{"formula": "Rh2GaAl", "sg": "Fm-3m", "case": "neutral Rh vacancy, Rh-rich", "xc": "ML-r2SCAN", "formation energy [eV]": 1.38}
{"formula": "Ce7 La1 Pb8 Pd8", "sg": "P6̄c2, no. 188", "case": "neutral point defect V(Pb), Pb-rich", "xc": "ML-r2SCAN", "formation energy [eV]": 2.09}
{"formula": "Hg1 Mg1 Se2", "sg": "I4̄2d, no. 122", "case": "neutral point defect V(Se), Se-rich", "xc": "ML-r2SCANh", "formation energy [eV]": 2.36}
{"formula": "Al4 O12 Pb1 Ti2", "sg": "P1, no. 1", "case": "neutral point defect V(O), O-rich", "xc": "ML-r2SCAN", "formation energy [eV]": 1.93}